Estimates from a network trained on simulations for real and hypothetical materials

Crystal  Space group  Method  Interband ε_2 at 1.25 eV
monoclinic Zr2CuGa3  #8  ML-r²SCAN  23.6
orthorhombic Zr3NbO  #69  ML-r²SCAN  35.3
orthorhombic Mg5Pt6Ga  #71  ML-r²SCAN  18.1
Y3SnS2  Immm  ML-r²SCAN  7.6
monoclinic MnIr4Ga2Ge  #12  ML-r²SCAN  24.8
tetragonal HfGaGe3Rh5  #139  ML-r²SCAN  22.7
tetragonal Ir6Rh2Pt  #136  ML-r²SCAN  47.3
tetragonal CoSi3P4  #121  ML-r²SCAN  5.20
LaTi8Zn12Mo2Ir6  P4/m  ML-r²SCAN  34.4
rhombohedral Li2SrHg2Ge2  #166  ML-r²SCAN  14.0
orthorhombic Ca2IrSi3  #69  ML-r²SCAN  17.9
orthorhombic Mg8GaAu2  #71  ML-r²SCAN  25.7
Zr7Rh2Ag2  Imm2  ML-r²SCAN  34.9
tetragonal Ti3Ga  #139  ML-r²SCAN  33.3
hexagonal Nd3Zn4Si4  #187  ML-r²SCAN  21.5
hexagonal Sb6AlK2  #189  ML-r²SCAN  8.7
hexagonal AgTaS2  #186  ML-r²SCAN  7.9
hexagonal CuPdGa  #187  ML-r²SCAN  13.7
cubic CrRh3  #221  ML-r²SCAN  51.0
monoclinic Mg4AlAg9Pt3Au3  #8  ML-r²SCAN  20.8
tetragonal Pu2MgCBi  #123  ML-r²SCAN  17.1
Pt2Sn3  Pnma  ML-r²SCAN  33.1
tetragonal La4RhIr3Si4  #115  ML-r²SCAN  23.0
K8Ag7Sn2Pt7Au2  Pc  ML-r2SCAN+rVV10  15.7
orthorhombic Mn4Mg3Pt  #47  ML-r²SCAN  27.1
tetragonal BaAgRuP  #129  ML-r2SCAN+rVV10  17.0
monoclinic YMg2Co  #15  ML-r²SCAN  29.3
monoclinic La3GaB  #8  ML-r²SCAN  34.8
cubic Ba2Sr2Au3  #199  ML-r²SCAN  27.5
tetragonal Pd2Cu2Be  #127  ML-r²SCAN  25.8
tetragonal La3MgNi2IrPt2  #119  ML-r²SCAN  30.6
Al7InAg4Au  P3  ML-r²SCAN  39.4